Estimates, from a fitted model

# ML-estimated band gap [electron volts]
Cs<sub>3</sub>GdB<sub>2</sub>O<sub>6</sub> | 4.78
BaTa<sub>2</sub>S<sub>10.97</sub>O<sub>0.03</sub>As<sub>2</sub> | 1.83
potassium bismuth oxide KBi<sub>2</sub>O<sub>5</sub> | 1.59
cesium rubidium scandium iodide Cs<sub>2</sub>RbScI<sub>6</sub> | 3.01
Gd<sub>2</sub>Zr<sub>2</sub>S<sub>2</sub>O<sub>5</sub> | 3.21
cesium lanthanum cadmium selenide CsLaCdSe<sub>3</sub> | 2.74
Fe0.153Co0.017ZrSe2 | 0.47
HoBSO<sub>2</sub> | 4.04
SbGeBr | 1.45
Cs4AlSi3S7 | 3.42
gallium mercury oxide Ga<sub>2</sub>Hg<sub>2</sub>O<sub>7</sub> | 2.71
Te<sub>3</sub>SeF<sub>8</sub> | 3.15
AuS<sub>2</sub>NCl<sub>4</sub> | 2.42
EuO0.08S0.92 (Fm-3m) | 1.58
Ge<sub>0.94</sub>Si<sub>0.06</sub> | 0.78
Bi<sub>0.04</sub>Sb<sub>1.96</sub>Te<sub>2</sub>Se | 0.30
copper gallium indium telluride CuGa<sub>0.19</sub>In<sub>0.81</sub>Te<sub>2</sub> | 1.05
rubidium gallium mercury sulfide RbGaHg<sub>2</sub>S<sub>4</sub> | 2.48
Cu2GeSe1.81S1.19 | 1.21
niobium silver tungsten oxide NbAgWO<sub>6</sub> | 3.08
cesium sodium palladium fluoride CsNa<sub>2</sub>PdF<sub>5</sub> | 2.97
Li2IrF6 (Fm-3m) | 2.03
InB2As3 | 1.20
KTb<sub>9</sub>(Hg<sub>2</sub>Se<sub>9</sub>)<sub>2</sub> | 1.52